Surrogate-model predictions

According to ML-estimated r²SCAN+rVV10, orthorhombic Ag3Sn(001) with a cubic LuMg(100) overlayer has a work of separation of 2.61 J/m².
According to ML-estimated r²SCAN+rVV10, Pnnm CuSe2(101) on Cmce Ba5Sb4(201) (remark: this method failed a lab check: work of separation) has a work of separation of 1.23 J/m².
At the ML-estimated r²SCAN+rVV10 level, orthorhombic LaRhO3(110) with a hexagonal Re(0001) overlayer (remark: this method failed a lab check: work of separation) shows a work of separation of 2.93 J/m².
At the ML-estimated r²SCAN+rVV10 level, cubic NaCl(100) with a monoclinic MoO2(010) overlayer (remark: this method failed a lab check: work of separation) shows a work of separation of 0.3 J/m².
According to ML-estimated r²SCAN+rVV10, P63/mmc Ru(0001) on P6/mmm BaAg5(10-10) has a work of separation of 2.55 J/m².
At the ML-estimated r²SCAN+rVV10 level, trigonal ZrS2(0001) with a cubic YZn(100) overlayer (remark: this method failed a lab check: work of separation) shows a work of separation of 2.39 J/m².
According to ML-estimated r²SCAN+rVV10, tetragonal Hf5Te4(100) with a cubic Nb3Ge(100) overlayer has a work of separation of 2.52 J/m².
At the ML-estimated r²SCAN+rVV10 level, cubic Si(111) with a tetragonal RuIn3(101) overlayer shows a work of separation of 2.2 J/m².
According to ML-estimated r²SCAN+rVV10, cubic ScAl3(100) with a monoclinic HfTe3(001) overlayer has a work of separation of 1.03 J/m².
According to ML-estimated r²SCAN+rVV10, tetragonal Rb2HgO2(001) with a cubic MgO(100) overlayer has a work of separation of 0.37 J/m².
According to ML-estimated r²SCAN+rVV10, Fm-3m LiH(100) on Pm-3m BaSnO3(110) has a work of separation of 0.93 J/m².
At the ML-estimated r²SCAN+rVV10 level, Cmcm Hf3AlN(021) on Fm-3m VN(100) shows a work of separation of 3.51 J/m².
According to ML-estimated r²SCAN+rVV10, W(100) [Pm-3n] with a cubic HfB12(100) overlayer has a work of separation of 7.66 J/m².
At the ML-estimated r²SCAN+rVV10 level, orthorhombic Ge2ON2(110) with a cubic Nb3Au(110) overlayer (remark: this method failed a lab check: work of separation) shows a work of separation of 3.49 J/m².
At the ML-estimated r²SCAN+rVV10 level, Fm-3m Ca(100) on Pm-3n Nb3Sn(111) shows a work of separation of 1.95 J/m².
At the ML-estimated r²SCAN+rVV10 level, cubic CoSi2(110) with a tetragonal MnGa(001) overlayer shows a work of separation of 3.76 J/m².